| compound | space group | theory | remark | result |
|---|---|---|---|---|
| orthorhombic GeAsSe(001) with a hexagonal WC(11-20) overlayer | - | ML-r2SCAN+rVV10 with HSE06 band edges | this method failed a lab check | electron barrier 1.18 eV |
| GdGaMoO6 | P312, #149 | ML-DFT-r2SCAN | - | mean electron mass 1.01 electron masses |
| bilayer Ag2I4Te3Cl2 | - | ML-r2SCAN+rVV10 | this method failed a lab check | work of separation 0.265 J/m² |
| W(110) on La2O3(0001) (A-type sesquioxide structure) | - | ML-r2SCAN+rVV10 | this method failed a lab check | work of separation 1.62 J/m² |